ML-r2SCAN gives amorphous 63SiO2–13.7Al2O3–12.3Ta2O5–11B2O3 (mol%) (remark: a learned potential made the glass) a zero-frequency dielectric constant of 5.71.
ML-r2SCAN predicts that an isolated S impurity in fcc Pt has a heat of solution with respect to the pure elemental solute of 1.76 eV.
ML-r²SCAN+rVV10 gives amorphous 63SiO2–26.7B2O3–5.5Al2O3–4.8P2O5 (mol%) (remark: a learned potential made the glass) a formation energy of -2.77 eV per atom.
ML-r2SCAN predicts that tetragonal Pd2BeB2 (100) (No. 127) has an E_vac − EF of 4.77 eV.
ML-HSE06 + spin-orbit coupling predicts that the Al0.875Ga0.125As–Al0.625Ga0.375P heterointerface (substrate: In0.8125Ga0.1875P(001)) (remark: this method failed a lab check) has a valence band offset ΔEv (positive if lower in Al0.625Ga0.375P) of 0.10 eV.
ML-r2SCAN gives amorphous Al61Ta29Si10 oxide (remark: a learned potential made the glass) a formation energy of -3.04 eV per atom.
ML-r²SCAN+rVV10 predicts that C29H33BMoO2P (P1) has a mh of 25.1 m_e.
ML-r2SCAN gives monoclinic La8PtZn2 (No. 12) an estimated bandgap energy of 0.00 eV.
ML-r²SCAN+rVV10 predicts that amorphous 54SiO2–21BaO–15HfO2–10TeO2 (mol%) (remark: a learned potential made the glass) has a formation energy of -3.00 eV per atom.
ML-r2SCAN predicts that tetragonal Y3AlRu4 (104) (No. 139) has a surface energy σ of 1.55 J/m².
ML-r²SCAN+U predicts that triclinic ZnCu2Br3Cl3 (001) (No. 2) has a surface energy σ of 0.06 J/m².
ML-r²SCAN+U gives Gd and W on each other's sites in Gd2W2O7 (I41/a) (charge: 0) a formation energy of a pair of neighbouring anti-site defects of 2.95 eV.
ML-r²SCAN with HSE06 band edges gives Sb on Ge's site in Bi4Ge3O12 (I-43d) (remark: further charges may be stable) a donor level (+/0) above Ev of 2.84 eV.
ML-r2SCAN predicts that tetragonal HfTa2Rh (No. 99) has a plasma frequency ωp of 4.75 eV.
ML-r2SCAN gives monoclinic CaZn2F6 (No. 12) a me* of 0.56 m_e.
ML-r2SCAN predicts that hexagonal Ti3Co2CaPd3 (No. 189) has a bulk elastic modulus of 128 GPa.